| crystal | symmetry | system | functional | IP [eV] |
|---|---|---|---|---|
| Bi2Zn11O14 (-114) | P-1, No. 2 | - | ML-DFT-r2SCAN | 5.49 |
| In4MgSe7 (101) | C2, No. 5 | - | ML-DFT-r2SCAN | 6.07 |
| RaLaSbO (0001) | R-3m, No. 166 | - | ML-DFT-r2SCAN | 2.19 |
| lithium thioantimonate (100) | Pmn21, No. 31 | - | ML-r2SCAN+rVV10 | 6.29 |
| MgLiKTe2 (116) | I-4m2, No. 119 | - | ML-DFT-r2SCAN | 4.87 |
| PtTiF6 (001) | P-1, No. 2 | - | ML-DFT-r2SCAN | 7.53 |
| Sr7SnN6 | Ibam | (011) surface | ML-DFT-r2SCAN | 2.36 |
| Ag2Ge2Sb2Se5Te | Pc | (100) surface | ML-DFT-r2SCAN | 5.18 |
| AlZn2KO4 (110) | Pmn21, No. 31 | - | ML-DFT-r2SCAN | 4.58 |
| CdGeI4 (010) | Pm, No. 6 | - | ML-r2SCAN+rVV10 | 6.09 |
| Zn3Mg8CaTe12 (010) | P1, No. 1 | - | ML-r2SCAN+rVV10 | 5.89 |
| VNb2O7 | C2/c | (20-1) surface | ML-DFT-r2SCAN | 5.98 |
| lithium teflate (201) | C2/m, No. 12 | - | ML-DFT-r2SCAN | 9.52 |
| HgCd4S5 (11-20) | R3m, No. 160 | - | ML-r2SCAN+rVV10 | 6.13 |
| SrRbBr3 (011) | Cmcm, No. 63 | - | ML-DFT-r2SCAN | 6.76 |
| LaNa3As2 (01-12) | P-3m1, No. 164 | - | ML-DFT-r2SCAN | 3.31 |
| HfMg4N4 (001) | P-1, No. 2 | - | ML-DFT-r2SCAN | 3.93 |
| Cs3La2YO6 | C2/m | (001) surface | ML-r2SCAN+D4 | 1.72 |
| Ag9Li2As3Se13 (010) | Pmn21, No. 31 | - | ML-DFT-r2SCAN | 5.44 |
| W7MoSr8O32 (12-31) | P-6, No. 174 | - | ML-r2SCAN+rVV10 | 6.81 |
| Ca2Sr3Ge2N6 (11-2) | C2/m, No. 12 | - | ML-DFT-r2SCAN | 2.92 |
| Si5Te6Se4 (31-1) | C2/m, No. 12 | - | ML-DFT-r2SCAN | 5.50 |
| MoInBaRbO6 (100) | F-43m, No. 216 | - | ML-r2SCAN+U | 4.60 |
| potassium magnesium phosphate (011) | P21, No. 4 | - | ML-DFT-r2SCAN | 5.35 |